# Output of a DFT surrogate for materials that may not exist (not simulated directly)

a-La$_2$O$_3$–Lu$_2$O$_3$ (80 mol% La$_2$O$_3$, 20 mol% Lu$_2$O$_3$)
functional: ML-r²SCAN+rVV10
remark: a learned potential made the glass
density: 6.72 g/cm3

amorphous Ge28S22Sn50
functional: ML-r²SCAN+rVV10
remark: a learned potential made the glass
density: 5.30 g/cm3

a-BaO–MgO–Ta$_2$O$_5$–ZrO$_2$ (34.7 mol% BaO, 33.5 mol% MgO, 15.6 mol% Ta$_2$O$_5$, 16.2 mol% ZrO$_2$)
functional: ML-r²SCAN+rVV10
remark: a learned potential made the glass
density: 5.80 g/cm3

amorphous Si36Al30Li25B9 oxide
functional: ML-r²SCAN+rVV10
remark: a learned potential made the glass
density: 2.42 g/cm3

a-Si$_{0.72}$Ca$_{0.28}$O$_{1.43}$N$_{0.19}$
functional: ML-r²SCAN+rVV10
remark: a learned potential made the glass
density: 2.65 g/cm3

a-Al$_{0.62}$Hf$_{0.3}$Si$_{0.08}$O$_{0.68}$N$_{0.68}$
functional: ML-r²SCAN+rVV10
remark: a learned potential made the glass
density: 5.62 g/cm3

a-Y$_2$O$_3$–La$_2$O$_3$–ZrO$_2$ (67.9 mol% Y$_2$O$_3$, 20.8 mol% La$_2$O$_3$, 11.3 mol% ZrO$_2$)
functional: ML-r²SCAN+rVV10
remark: a learned potential made the glass
density: 5.37 g/cm3

amorphous Zr41Sn29Ni16Si14 oxide
functional: ML-r²SCAN+rVV10
remark: a learned potential made the glass
density: 5.37 g/cm3

a-Sn$_3$Ge$_{13}$Se$_{84}$ (at.%)
functional: ML-r²SCAN+rVV10
remark: a learned potential made the glass
density: 4.26 g/cm3

amorphous Si22Nb16Te39S23
functional: ML-r²SCAN+rVV10
remark: a learned potential made the glass
density: 4.11 g/cm3

amorphous Al81Zr19 oxynitride with 35% N
functional: ML-r²SCAN+rVV10
remark: a learned potential made the glass
density: 3.69 g/cm3

amorphous Si85Sr15 oxynitride with 37% N
functional: ML-r²SCAN+rVV10
remark: a learned potential made the glass
density: 2.94 g/cm3

amorphous Zn84In8Si8 oxide
functional: ML-r²SCAN+rVV10
remark: a learned potential made the glass
density: 5.38 g/cm3

a-Ga$_{57}$Si$_{24}$Se$_{19}$ (at.%)
functional: ML-r²SCAN+rVV10
remark: a learned potential made the glass
density: 4.68 g/cm3

W$_{46}$Ta$_{23}$Hf$_{23}$Al$_8$ amorphous alloy (at.%)
functional: ML-r²SCAN
remark: a learned potential made the glass
density: 15.46 g/cm3

Ni$_{69}$Al$_{17}$Ta$_{14}$ amorphous alloy (at.%)
functional: ML-r²SCAN
remark: a learned potential made the glass
density: 9.70 g/cm3